Learned estimates of DFT results for real and hypothetical materials (not calculations):

Calculations on a neutral N vacancy in SrGaN [P4/nmm] (N-rich) with ML-r2SCAN yield a defect formation energy of 1.06 eV.

With ML-r2SCAN, we obtain for the neutral V(Ag) defect in LiTl3Ag2Zn2Hg2S10 [C222] (silver-rich environment) a defect formation energy of 1.35 eV.

Calculations on a neutral S vacancy in RbTb2CuS4 [Cmcm] (S-rich) with ML-r2SCAN+rVV10 yield a defect formation energy of 4.16 eV.

Calculations on the neutral V(Se) defect in silver mercury aluminum selenide (AgHg2AlSe4) [Pmn2_1] (selenium-rich environment) with ML-r2SCAN yield a defect formation energy of 1.70 eV.

With ML-r2SCAN, we obtain for the neutral V(N) defect in CsTa(SCN)3 [P2_1/c] (nitrogen-rich environment) a defect formation energy of 2.97 eV.

Calculations on the neutral V(As) defect in CaAs2O6 [P-31m] (arsenic-rich environment) with ML-r2SCAN yield a defect formation energy of 11.04 eV.

Calculations on the neutral V(Pd) defect in Ba13Zn2Bi2Pd4Pt4 [P-62m] (palladium-rich environment) with ML-r2SCAN yield a defect formation energy of 0.94 eV.

With ML-r2SCAN+U, we obtain for the neutral V(Li) defect in Na3LiCoTeO6 [C2] (lithium-rich environment) a defect formation energy of 4.23 eV.

Calculations on the neutral V(Te) defect in AgAlSiTe4 [I-4] (tellurium-rich environment) with ML-r2SCAN yield a defect formation energy of 2.16 eV.

Calculations on the neutral V(Ca) defect in Ca-Co-Pd-Pt compound Ca3Co2Pd6Pt [Cccm] (calcium-rich environment) with ML-r2SCAN yield a defect formation energy of 3.47 eV.

With ML-r2SCAN, we obtain for the neutral V(Ti) defect in Ti6Al14Cu49Sn2Sb2 [P-3m1] (titanium-rich environment) a defect formation energy of 1.19 eV.

Calculations on the neutral V(Zn) defect in Th-Ba-Zn compound Th2BaZn3 [Fmmm] (zinc-rich environment) with ML-r2SCAN yield a defect formation energy of 1.03 eV.

Calculations on a neutral O vacancy in Mn2As7W3ClO25 [Pna21] (O-rich) with ML-r2SCAN+U yield a defect formation energy of 1.79 eV.

With ML-r2SCAN, we obtain for a neutral Fe vacancy in Fe3CuSb12 [R-3] (Fe-rich) a defect formation energy of 1.24 eV.

With ML-r2SCAN, we obtain for the neutral V(Au) defect in Gd-Mn-Au compound Gd2MnAu3 [Immm] (gold-rich environment) a defect formation energy of 1.71 eV.

Calculations on the neutral V(Al) defect in Y3IrAl3GeSi [P-6] (aluminum-rich environment) with ML-r2SCAN yield a defect formation energy of 2.22 eV.

With ML-r2SCAN, we obtain for the neutral V(Ga) defect in gallium nitride (GaN13) [Fm-3c] (gallium-rich environment) a defect formation energy of 4.63 eV.

With ML-r2SCAN, we obtain for a neutral Sb vacancy in SbCu4Al8 [I4/mmm] (Sb-rich) a defect formation energy of 0.36 eV.

With ML-r2SCAN, we obtain for the neutral V(O) defect in hafnium zirconium oxide (HfZr2O6) [Pca2_1] (oxygen-rich environment) a defect formation energy of 6.43 eV.

With ML-r2SCAN, we obtain for the neutral V(P) defect in titanium phosphide (Ti2P) [Pnnm] (phosphorus-rich environment) a defect formation energy of 4.68 eV.

Calculations on a neutral La vacancy in LaP2 [Cc] (La-rich) with ML-r2SCAN yield a defect formation energy of 5.95 eV.

With ML-r2SCAN+rVV10, we obtain for a neutral O vacancy in HfO2 [C2/m] (O-rich) a defect formation energy of 6.71 eV.

With ML-r2SCAN, we obtain for the neutral V(O) defect in Zn7Cu2Ge7Se9O49 [P2_1/c] (oxygen-rich environment) a defect formation energy of 0.80 eV.

Calculations on the neutral V(Bi) defect in Y5Si2Bi [I4/mcm] (bismuth-rich environment) with ML-r2SCAN yield a defect formation energy of 3.92 eV.

Calculations on a neutral Pt vacancy in AuPtGa [P63/mmc] (Pt-rich) with ML-r2SCAN yield a defect formation energy of 0.56 eV.

Calculations on the neutral V(Sr) defect in La-Sr-Bi compound LaSrBi2 [P4/nmm] (strontium-rich environment) with ML-r2SCAN yield a defect formation energy of 3.27 eV.

Calculations on the neutral V(Cd) defect in mercury cadmium magnesium oxide (HgCd2MgO4) [I-4] (cadmium-rich environment) with ML-r2SCAN yield a defect formation energy of 5.43 eV.

Calculations on the neutral V(N) defect in YC6N9 [Cmcm] (nitrogen-rich environment) with ML-r2SCAN yield a defect formation energy of 1.81 eV.

Calculations on the neutral V(Y) defect in calcium yttrium scandium oxide (Ca3YSc8O16) [Pm] (yttrium-rich environment) with ML-r2SCAN yield a defect formation energy of 2.28 eV.

Calculations on a neutral C vacancy in Co3GaC [Pm-3m] (C-rich) with ML-r2SCAN yield a defect formation energy of -0.30 eV.

With ML-r2SCAN, we obtain for the neutral V(Sr) defect in Sr2P15O32 [R-3] (strontium-rich environment) a defect formation energy of 6.12 eV.

Calculations on the neutral V(Mg) defect in calcium magnesium phosphide (CaMg5P4) [P-3m1] (magnesium-rich environment) with ML-r2SCAN+rVV10 yield a defect formation energy of 3.41 eV.